Values estimated by a neural network for real and hypothetical materials:

When a (0001) slab of Zn2Sn3Te5 (R3m) is calculated with ML-r2SCAN+rVV10, the ionization energy is 4.67 eV.
We ran ML-DFT-r2SCAN on the (10-1) surface of Li3BiSb2Se6 (P-1) and found that its ionization energy is 5.08 eV.
We ran ML-DFT-r2SCAN on a (10-1) slab of Na2SnO3 (sodium stannate) (C2/c) and found that its ionization energy is 5.34 eV.
When a (100) slab of BaTbAgS3 (C2/m) is calculated with ML-r2SCAN+rVV10 (remark: 4f levels left out), the ionization energy is 4.79 eV.
We ran ML-r2SCAN+rVV10 on the (110) surface of AgZnGaTe3 (I-42d) and found that its ionization energy is 5.39 eV.
We ran ML-DFT-r2SCAN on a (100) slab of K2ZnGeTe4 (I-42m) and found that its ionization energy is 5.44 eV.
When a (100) slab of Na3Nd2(BO3)3 (P21/c) is calculated with ML-r2SCAN+rVV10 (remark: 4f levels left out), the ionization energy is 4.85 eV.
We ran ML-DFT-r2SCAN on a (010) slab of LiMgPO4 (lithium magnesium phosphate) (Cmcm) and found that its ionization energy is 7.43 eV.
When the (001) surface of LiZn2GaSe4 (Cm) is calculated with ML-r2SCAN+rVV10, the ionization energy is 5.48 eV.
We ran ML-DFT-r2SCAN on the (110) surface of Ca4Er2Zn2SO8 (Imm2) (remark: 4f levels left out) and found that its ionization energy is 4.50 eV.
We ran ML-r2SCAN+rVV10 on a (110) slab of CuMn2InSe4 (I-42m) and found that its ionization energy is 5.52 eV.
We ran ML-DFT-r2SCAN on a (10-1) slab of BiOsMoO7 (P21) and found that its ionization energy is 6.41 eV.
When the (130) surface of Na4NpO5 (I4/m) is calculated with ML-DFT-r2SCAN, the ionization energy is 3.84 eV.
We ran ML-DFT-r2SCAN on a (10-14) slab of MgVO2 (R-3m) and found that its ionization energy is 1.82 eV.
When the (001) surface of Ce2P2Te (I4/mmm) is calculated with ML-DFT-r2SCAN, the ionization energy is 5.36 eV.
We ran ML-r2SCAN+rVV10 on the (100) surface of BaHfTe3 (Pnma) and found that its ionization energy is 5.17 eV.
We ran ML-DFT-r2SCAN on a (001) slab of Cu3HgO4 (P-1) and found that its ionization energy is 4.96 eV.
When the (111) surface of RbGaTe2 (I4/mcm) is calculated with ML-r2SCAN+rVV10, the ionization energy is 4.68 eV.
When the (30-1) surface of ZrS3 (P21/m) is calculated with ML-r2SCAN+rVV10, the ionization energy is 6.13 eV.
We ran ML-DFT-r2SCAN on a (10-11) slab of NaCuTe (P63/mmc) and found that its ionization energy is 3.60 eV.
When a (0001) slab of RbLuO2 (R-3m) is calculated with ML-DFT-r2SCAN, the ionization energy is 1.65 eV.
We ran ML-DFT-r2SCAN on a (110) slab of RbCa2LaMg8Al8N16 (I4/m) and found that its ionization energy is 2.57 eV.
When a (0001) slab of ScCu3O2 (R-3m) is calculated with ML-r2SCAN+U+rVV10, the ionization energy is 5.64 eV.
We ran ML-DFT-r2SCAN on a (001) slab of SnPO4 (P21/c) and found that its ionization energy is 7.12 eV.